Properties predicted by machine learning for known or invented materials (not first-principles results)

Q: What does ML-r2SCAN give for the Mg-Co-Cu-Zn compound Mg4Co2CuZn (space group R-3m)?
A: The volume dependence of the magnetic moment, ∂ln m/∂ln V is 0.93.

Q: What does ML-r2SCAN give for Au7Pd7IrV16Ba (space group P3m1)?
A: The volume dependence of the magnetic moment, ∂ln m/∂ln V is 2.86.

Task: estimate the ML-r2SCAN result for the Cr-Ni-Ir compound CrNi8Ir2 (space group C2/m).
Answer: volume dependence of the magnetic moment, ∂ln m/∂ln V 2.74

Q: What does ML-r²SCAN+U give for Sr3Cr2SiO9 (space group C2)?
A: The volume dependence of the magnetic moment, ∂ln m/∂ln V is 0.49.

Q: What does ML-r2SCAN give for the Rh-Pt-Cu compound RhPtCu (space group P3m1)?
A: The volume dependence of the magnetic moment, ∂ln m/∂ln V is 5.89.

Task: estimate the ML-r2SCAN result for lanthanum molybdenum germanide (La2MoGe3) (space group Pmm2).
Answer: volume dependence of the magnetic moment, ∂ln m/∂ln V 2.65

Q: What does ML-r2SCAN give for the Zr-Mn-Ga compound Zr5MnGa4 (space group P4/mmm)?
A: The volume dependence of the magnetic moment, ∂ln m/∂ln V is 1.17.

Q: What does ML-r²SCAN+U give for GdVSi2NiO9 (space group I-4m2)?
A: The volume dependence of the magnetic moment, ∂ln m/∂ln V is 0.05.